Values estimated by a neural network for known or invented materials

compound, space group, case, functional, r2SCAN-BTE orientationally averaged lattice thermal conductivity at room temperature in the isotopically pure limit [W/m-K]
AlAgS2, "I-42d, No. 122", temperature: 300, ML-r2SCAN+rVV10, 1.03